* Ag(001)/ZnGa2O4(001): ML-r²SCAN+rVV10 with HSE06 band edges barrier height Φ_Bn 1.02 eV
* Y(0001) on ZrO2(111) (baddeleyite structure): ML-r²SCAN+rVV10 with HSE06 band edges barrier height Φ_Bn 0.74 eV
* Co(0001) on Ta3N5(011) (pseudobrookite structure): ML-r²SCAN+rVV10 with HSE06 band edges barrier height Φ_Bn 0.20 eV
* Au(001) on Y2Si2O7(111) (thortveitite structure): ML-r²SCAN+rVV10 with HSE06 band edges barrier height Φ_Bn 3.23 eV
* Zr(0001)/corundum-structured Al2O3(0001): ML-r²SCAN+rVV10 with HSE06 band edges barrier height Φ_Bn 3.86 eV
* V(110) on Sr-ended SrHfO3(010) (orthorhombic perovskite structure): ML-r²SCAN+rVV10 with HSE06 band edges barrier height Φ_Bn 1.26 eV
* Mo(110)/ZnTiO3(0001): ML-r²SCAN+rVV10 with HSE06 band edges barrier height Φ_Bn 1.08 eV
* Pd(001) on ZnO(10−10) (wurtzite structure): ML-r²SCAN+rVV10 with HSE06 band edges barrier height Φ_Bn 0.63 eV
* Au(001)/Si-terminated La2SiO5(010): ML-r²SCAN+rVV10 with HSE06 band edges barrier height Φ_Bn 3.03 eV
* Cu(111)/NaF(001): ML-r²SCAN+rVV10 with HSE06 band edges barrier height Φ_Bn 4.31 eV
* Sb(0001) on CeO2(111) (fluorite structure): ML-r²SCAN+rVV10 with HSE06 band edges barrier height Φ_Bn 1.01 eV
* Cu(111) on KMgF3(110) (cubic perovskite structure): ML-r²SCAN+rVV10 with HSE06 band edges barrier height Φ_Bn 3.55 eV
* Mg(0001)/CaO(110): ML-r²SCAN+rVV10 with HSE06 band edges barrier height Φ_Bn 1.29 eV
* TiN(001)/LaAlO3(11−20): ML-r²SCAN+rVV10 with HSE06 band edges barrier height Φ_Bn 0.80 eV
* Cu(111)/BaF2(110): ML-r²SCAN+rVV10 with HSE06 band edges barrier height Φ_Bn 4.08 eV
* Li(110)/LaAlO3(10−10): ML-r²SCAN+rVV10 with HSE06 band edges barrier height Φ_Bn 0.77 eV